Neural-network predictions for known or invented materials:

compound  space group  system  theory  VBM depth below vacuum [eV]
Ca2TeS  R3m  (11-20) surface  ML-r2SCAN meta-GGA  4.94
NaMn2Cl5  Pmn2_1  (110) slab  ML-r²SCAN+rVV10  6.57